Crystal	Space group	Case	Functional	Remark	Result
HfNi2Si2/AlGaN2(000-1) interface	-	-	ML-DFT (r2SCAN)	-	interface energy 0.34 J/m²
(102) tetragonal Ti2WCu surface	P4/mmm	-	ML-DFT (r2SCAN)	-	work function 4.43 eV
orthorhombic MgAl4S7	Pmn21	magnesium vacancy	ML-hybrid DFT (HSE06)	further charges may be stable	transition level above valence band (0/-1) 1.44 eV
BiAlO3/SrTiO3 heterojunction, strained to Na0.5Ag0.5SbO3 (001)	-	-	an ML model of a dielectric-dependent hybrid + spin-orbit coupling	this method failed a lab check	electron barrier from the first layer into the second 0.27 eV
tetragonal SrZnPF	P4/nmm	nickel-for-strontium substitution	ML-hybrid DFT (HSE06)	further charges may be stable	transition level above valence band (0/-1) 0.77 eV
(10-10) hexagonal ScMoP surface	P-62m	-	ML-DFT (r2SCAN)	-	work function 3.56 eV
Si0.625Ge0.25Sn0.125/Ge0.0625Si0.9375 heterojunction, strained to GaAs (001)	-	-	ML-HSE06 + spin-orbit coupling	this method failed a lab check	hole barrier from the first layer into the second 0.24 eV
AuGa2/InAlP2(001) interface	-	-	ML-DFT (r2SCAN)	-	interface energy 0.55 J/m²
monoclinic YAuOSe	P21	-	ML-DFT (r2SCAN)	-	mean lattice thermal conductivity with one isotope of each element at 300 K by the Boltzmann equation in r2SCAN 1.93 W/(m K)
glassy W-Fe-Ti-P (29 at.% Fe, 27 at.% Ti and 14 at.% P, balance W)	-	-	ML-DFT (r2SCAN)	a learned potential made the glass	density 10.26 g/cm³
monoclinic GaCu2SrF8	P2/m	-	ML-DFT (r2SCAN)	-	predicted band gap 0.00 eV
ZrMoGa3	P63/mmc	-	ML-DFT (r2SCAN)	-	bulk modulus 144 GPa
Ga-Se-Te-Ge-Sb glass (24 at.% Se, 21 at.% Te, 18 at.% Ge and 11 at.% Sb, balance Ga)	-	-	an ML model of a learned potential	-	density 5.07 g/cm³
orthorhombic Al6Cu6Pd5Pt2Au5	Cmmm	-	ML-DFT (r2SCAN)	-	energy of formation -0.50 eV per atom
triclinic CdAl4As4S	P1	-	ML-DFT (r2SCAN)	-	electronic permittivity by r2SCAN 7.84
triclinic Nd2Cd8Se3S10	P-1	-	ML-r²SCAN and r²SCAN+rVV10	-	static permittivity 16.5
silicon boron aluminum zinc oxide glass (B/(Si+B+Al+Zn) = 0.2, Al/(Si+B+Al+Zn) = 0.19, Zn/(Si+B+Al+Zn) = 0.05)	-	-	ML-DFT (r2SCAN)	a learned potential made the glass	static dielectric constant 4.49
hafnium zirconium aluminum lanthanum oxide glass (Zr/(Hf+Zr+Al+La) = 0.22, Al/(Hf+Zr+Al+La) = 0.15, La/(Hf+Zr+Al+La) = 0.11)	-	-	ML-r²SCAN+rVV10	a learned potential made the glass	density 7.46 g/cm³
CrB/ZnO(10-10) interface	-	-	ML-r²SCAN with HSE06 band edges	this method failed a lab check	electron barrier -0.10 eV
CuFeF6	R-3	-	ML-r²SCAN+U and HSE06	-	electronic permittivity 3.46
(010) orthorhombic Zr2Ga3 surface	Fdd2	-	ML-DFT (r2SCAN)	-	work function 3.86 eV
cubic ordered Mg0.75Cd0.25Te	P-43m	lithium-for-magnesium substitution	ML-hybrid DFT (HSE06)	further charges may be stable	transition level above valence band (0/-1) 0.44 eV
trigonal CsAlW2O8	P-3m1	-	ML-DD-r²SCANH with spin-orbit coupling	-	predicted band gap 8.39 eV
Si0.6875Ge0.1875Sn0.125/Si heterojunction, strained to Si0.25Ge0.75 (001)	-	-	ML-HSE06 + spin-orbit coupling	this method failed a lab check	electron barrier from the first layer into the second -0.43 eV